Estimates for ideal, clean interfaces

According to ML-estimated r²SCAN+rVV10, P6₃/mmc zirconium (101̄1)/I4/mmm tungsten disilicide (001) has a work of separation of 4.28 J/m². According to ML-estimated r²SCAN+rVV10, Y(0001) on V-ended V2AlC(0001) (211 MAX structure) (remark: this method has passed no lab check, and failed one on pairs that react) has a work of separation of 3.2 J/m². At the ML-estimated r²SCAN+rVV10 level, P6₃/mmc ruthenium (0001)/P4₂/mnm magnesium hydride (101) (remark: this method failed a lab check: work of separation) shows a work of separation of 2.39 J/m². At the ML-estimated r²SCAN+rVV10 level, P6/mmm scandium diboride (101̄1)/C2/m tantalum diantimonide (101̄) shows a work of separation of 1.62 J/m². According to ML-estimated r²SCAN+rVV10, P-6m2 WC(11-20) on Cmcm MgTi2O5(001) (remark: this method failed a lab check: work of separation) has a work of separation of 2.57 J/m². At the ML-estimated r²SCAN+rVV10 level, P6₃/mmc Ta₄AlC₃ (0001)/Pm3̄m Pd₃Sn (111) shows a work of separation of 4.21 J/m². According to ML-estimated r²SCAN+rVV10, P6₃/mmc titanium (101̄0)/C2/c gadolinium niobate (010) (remark: this method failed a lab check: work of separation) has a work of separation of 2.46 J/m². At the ML-estimated r²SCAN+rVV10 level, Pm3̄m Sc₃InN (110)/Fm3̄m zirconia (110) (remark: this method failed a lab check: work of separation) shows a work of separation of 2.63 J/m². According to ML-estimated r²SCAN+rVV10, P63/mmc Nb2AlC(10-10) on I4/mcm BaTe2(100) (remark: this method failed a lab check: work of separation) has a work of separation of 1.05 J/m². According to ML-estimated r²SCAN+rVV10, F4̄3m ScAuSn (110)/Pnma yttrium scandate (001) has a work of separation of 1.66 J/m². At the ML-estimated r²SCAN+rVV10 level, Fd3̄m LaPt₂ (110)/Cmc2₁ Bi₂GeO₅ (100) (remark: this method failed a lab check: work of separation) shows a work of separation of 2.28 J/m². At the ML-estimated r²SCAN+rVV10 level, Pnnm CuSe2(010) on Cmc21 Bi2SiO5(100) (remark: this method failed a lab check: work of separation) shows a work of separation of 0.38 J/m². According to ML-estimated r²SCAN+rVV10, Co(0001) on Pd2Si(10−11) (Fe2P structure) (remark: this method has passed no lab check, and failed one on pairs that react) has a work of separation of 2.98 J/m². According to ML-estimated r²SCAN+rVV10, Fm3̄m silver (100)/P6/mmm LaCu₂ (0001) has a work of separation of 2.19 J/m². At the ML-estimated r²SCAN+rVV10 level, Pnma dicobalt silicide (100)/P4₂/nmc hafnium oxide (001) (remark: this method failed a lab check: work of separation) shows a work of separation of 2.02 J/m². At the ML-estimated r²SCAN+rVV10 level, Fm3̄m scandium monoselenide (100)/P4/mmm CoPt (001) shows a work of separation of 2.6 J/m².